Estimates, from a fitted model

# ML-estimated Debye θ [kelvins]
P4_2/mnm ZnCa2F6 418
SrBi2 148
Ca2PdSi3 384
Cd2N 233
Im-3m Nb0.06Ta0.94 255
Sm2Er2Fe3Si4C 384
Ca2Ga3Ni 321
Ce2Al5Rh3 310
C5In 484
Sr5In4Bi6 146
K0.8Rb0.2I 123
NaCaAl3 411
P-62m HoCuI 180
Li0.88Sb3S0.6N3.4 275
BaZnP 280
W0.3Mo0.7Se2 249
Ti0.54Zr0.46B2 1052
CeIn2Ni5 273
B12LaRu4 674
La0.8Pr0.2AgSb2 245
LaBiTeSeO 187
BaPt3 196
SiRuNi 397
SrNiGe3 321
Ta2V1.89Si2.11 453
LaBa3As3 201
NiSi3 542
LaNi2Bi2 191
Ba2Mg2Ni(TeO)2 234
W2Se3O15 276
potassium tetraiodopalladate 119
Mo3Sb4.2Te2.8 271